Machine-learning estimates for real and hypothetical materials.

Calculations on Cs2Cu4O3 (I-4m2) with ML-HSEsol yield an E_f of -0.84 eV per atom.
Calculations on a-Al–Sr–O–N (31.4 at.% Al, 12.8 at.% Sr, 47.4 at.% O and 8.4 at.% N) with ML-r2SCAN with HSE06's shift (remark: a learned potential made the glass; this method failed a lab check) yield a predicted optical band gap (Tauc) of 4.50 eV.
Calculations on amorphous As93Ta7 oxide with ML-r²SCAN (remark: a learned potential made the glass) yield a predicted energy gap including band tails of 3.26 eV.
With ML-r²SCAN, we obtain for scandium trifluoride (ScF3) (I41/amd) a me* of 2.73 m_0.
With ML-r2SCAN with HSE06 band edges, we obtain for the ZnO(000-1)–PtAl2 interface (remark: this method failed a lab check) an Ec − EF at the interface of 0.22 eV.
Calculations on MgSO2 (P-1) with ML-HSE06 yield an E_f of -1.86 eV per atom.
With ML-r²SCAN, we obtain for a (1-10)-oriented RbGaSi3O8 surface (P-1) a surface formation energy of 1.03 J m⁻².
With ML-r²SCAN, we obtain for La4Y2Ga6Se3 (I4/mmm) a shear modulus G of 44.8 GPa.